Task: estimate the ML-r²SCAN+U result for monoclinic TiCoCs<sub>4</sub>O<sub>6</sub> in C2/m, #12.
Answer: E<sub>f</sub> -1.98 eV per atom

Q: What does ML-r²SCAN+rVV10 give for Pm-3m Sc3InN(100) on R-3m B13C2(0001) (remark: this method failed a lab check)?
A: The work of separation is 4.09 J m-2.

Q: What does ML-HSE06 + spin-orbit coupling give for the junction between GaSb and InP<sub>0.5</sub>Sb<sub>0.5</sub> on InP(001) (remark: this method failed a lab check)?
A: The conduction-band edge of the second layer above that of the first layer is -0.50 eV.

Task: estimate the ML-r2SCAN result for CaRa2Ge2O7·H2O in Aea2.
Answer: effective mass of holes 6.6 m0

Q: What does ML-r²SCAN+rVV10 give for melt-quenched amorphous S<sub>59</sub>Sb<sub>41</sub> (remark: a learned potential made the glass)?
A: The density is 4.08 g/cm3.

Task: estimate the ML model of the study of a defect (r²SCAN, against HSE06's band edges) result for a Pd-on-La substitution in orthorhombic La<sub>2</sub>NHCl<sub>2</sub> in Ibam, #72 (remark: further charges may be stable).
Answer: defect formation energy E<sub>f</sub> (E<sub>F</sub> at midgap, most favorable chemical potentials) 4.00 eV

Task: estimate the ML-r2SCAN result for Tc in Al at 550 K.
Answer: Gibbs energy of GB segregation -0.28 eV

Q: What does ML-HSE06 give for cubic CsI in Pm-3m, #221?
A: The estimated band gap is 4.95 eV.